crystal & space group & theory & valence band DOS mass [m_e] \\
\hline
monoclinic Co1 O4 Zr1 & P21/c, no. 14 & ML-r2SCAN+U & 3.77 \\
monoclinic Nb2 Ni1 O8 Sr2 & C2/c, no. 15 & ML-r2SCAN+U & 5.0 \\